| crystal | symmetry | case | functional | remark | result |
|---|---|---|---|---|---|
| WVNi6 | P4/mmm | - | ML-r2SCAN meta-GGA | - | rms band velocity at the Fermi level 2.3 ×10⁵ m/s |
| CoAl(110) on Al2SiO5(001) (andalusite structure) | - | - | ML-r2SCAN+rVV10 | this method failed a lab check | work of adhesion (capped at twice the metal surface energy) 1.0 J m⁻² |
| Ba2O8V2Zn | R-3m | - | ML-r2SCAN shifted to the HSE06 gap | - | long-wavelength refractive index 2.0 |
| Ag2MgTe4Ti | I-4 | at 300 kelvin | ML-r2SCAN meta-GGA | - | 50% thermal conductivity accumulation frequency 17 cm-1 |
| PtGa4Ge | P-42c | - | ML-r2SCAN meta-GGA | - | elastic constant C44 27 GPa |
| C12H11Cl2NO2 | P-1 | - | ML-r2SCAN + SOC | - | valence-band spin-splitting constant 0.000 eV Å |
| Sc-terminated ScB2(11−21)/Pd(001) interface | - | - | ML-r2SCAN+rVV10 | this method failed a lab check | contact angle 21 ° |
| Ba4SrCr3S12 | Im-3m | - | ML-r2SCAN meta-GGA | - | magnon bandwidth 90 meV |
| MnTaTe4 | P-3m1 | - | ML-r2SCAN+rVV10 | - | density of states at the Fermi energy 0.45 per eV per atom |
| F6FrRb2V | R-3m | - | ML-r2SCAN+U and HSE06 | - | ε_ionic 5 |
| cubic AlAs(100)/orthorhombic InVO4(011) stack | - | - | ML-r2SCAN+rVV10 with HSE06 band edges | - | conduction band discontinuity ΔEc (positive if higher in AlAs) 0.3 eV |
| Al0.5Ga0.5As0.5625Sb0.4375/InxAl1−xAs (x = 0.1875) heterostructure (substrate: GaAs0.375Sb0.625(001)) | - | - | ML-HSE06 + SOC | - | predicted energy gap of Al0.5Ga0.5As0.5625Sb0.4375 1.3 eV |